ML estimates for materials that may not exist (not simulated directly)

We ran ML-r2SCAN+rVV10 on Rb₄OBr (space group C2/c, No. 15) and found that its estimated band gap is 0.00 eV.
We ran ML-RPBE on the (010) LaAu₂Ru surface (space group Cmcm, No. 63) and found that its adsorption energy of OH by RPBE is -0.36 eV.
When Zn(NH₃)₂(NH₂)Cl (space group P2₁/c, No. 14) is calculated with ML-HSE06 hybrid DFT, the estimated band gap is 5.57 eV.
When HoB₂O₄I (space group P4/mmm, No. 123) is calculated with ML-r2SCAN meta-GGA, the mean electron effective mass is 1.62 electron masses.